Re (0001) on top of KTaO<sub>3</sub> (110) (cubic perovskite type) / ML-r2SCAN+rVV10 (remark: this method failed a lab check) / work of separation 1.28 J/m^2
Tl (0001) on top of GaN (10−10) (wurtzite type) / ML-r2SCAN+rVV10 (remark: this method failed a lab check) / work of separation 0.95 J/m^2
AgMg (110) on top of Al<sub>2</sub>O<sub>3</sub> (0001) (corundum structure) / ML-r2SCAN+rVV10 (remark: this method failed a lab check) / work of separation 1.49 J/m^2
Al (111) on top of LaAlO<sub>3</sub> (10−14) (rhombohedral perovskite type) / ML-r2SCAN+rVV10 (remark: this method failed a lab check) / work of separation 1.17 J/m^2
CuPd (110) on top of KCl (001) (rock salt type) / ML-r2SCAN+rVV10 (remark: this method failed a lab check) / work of separation 0.52 J/m^2
Ir(111) on NbB(010) (CrB structure) / ML-r2SCAN+rVV10 (remark: this method failed a lab check) / work of separation 5.44 J/m^2
CoAl(110) on ZnWO4(010) (wolframite structure) / ML-r2SCAN+rVV10 (remark: this method failed a lab check) / work of separation 1.04 J/m^2
In (101) on top of Sc-terminated ScB<sub>2</sub> (11−21) (aluminium diboride type) / ML-r2SCAN+rVV10 (remark: this method failed a lab check) / work of separation 1.74 J/m^2
CoAl(110) on ZrO2(111) (baddeleyite structure) / ML-r2SCAN+rVV10 (remark: this method failed a lab check) / work of separation 1.32 J/m^2
Al3Sc(111) on BeO(10−10) (wurtzite structure) / ML-r2SCAN+rVV10 (remark: this method failed a lab check) / work of separation 0.55 J/m^2
V(110) on RuO2(110) (rutile structure) / ML-r2SCAN+rVV10 (remark: this method failed a lab check) / work of separation 5.37 J/m^2
CuZn (110) on top of LaScO<sub>3</sub> (010) (orthorhombic perovskite type) / ML-r2SCAN+rVV10 (remark: this method failed a lab check) / work of separation 1.31 J/m^2
K (110) on top of TiB (210) (FeB type) / ML-r2SCAN+rVV10 (remark: this method failed a lab check) / work of separation 0.97 J/m^2
Ir (001) on top of RuSi (110) (caesium chloride type) / ML-r2SCAN+rVV10 (remark: this method failed a lab check) / work of separation 5.09 J/m^2
Re(0001) on Y2O3(110) (bixbyite structure) / ML-r2SCAN+rVV10 (remark: this method failed a lab check) / work of separation 1.46 J/m^2
Zn (0001) on top of B-terminated TiB<sub>2</sub> (0001) (aluminium diboride type) / ML-r2SCAN+rVV10 (remark: this method failed a lab check) / work of separation 2.42 J/m^2
NiAl (110) on top of CaF<sub>2</sub> (111) (fluorite type) / ML-r2SCAN+rVV10 (remark: this method failed a lab check) / work of separation 0.44 J/m^2
Sc(0001) on TiSi-ended Ti5Si3(10−11) (Mn5Si3 structure) / ML-r2SCAN+rVV10 (remark: this method failed a lab check) / work of separation 3.22 J/m^2
Al (001) on top of WC-terminated W<sub>2</sub>C (110) (ζ-Fe2N type) / ML-r2SCAN+rVV10 (remark: this method failed a lab check) / work of separation 3.62 J/m^2
Nb (110) on top of Ti-terminated TiB<sub>2</sub> (0001) (aluminium diboride type) / ML-r2SCAN+rVV10 (remark: this method failed a lab check) / work of separation 4.80 J/m^2
Ir (111) on top of V-terminated V<sub>3</sub>Si (111) (A15 type) / ML-r2SCAN+rVV10 (remark: this method failed a lab check) / work of separation 5.25 J/m^2
Pb(111) on RuO2(100) (rutile structure) / ML-r2SCAN+rVV10 (remark: this method failed a lab check) / work of separation 1.23 J/m^2
In (101) on top of B-terminated ReB<sub>2</sub> (0001) (rhenium diboride type) / ML-r2SCAN+rVV10 (remark: this method failed a lab check) / work of separation 1.14 J/m^2
Ru (0001) on top of Ti<sub>5</sub>Si<sub>3</sub> (10−10) (Mn5Si3 type) / ML-r2SCAN+rVV10 (remark: this method failed a lab check) / work of separation 5.01 J/m^2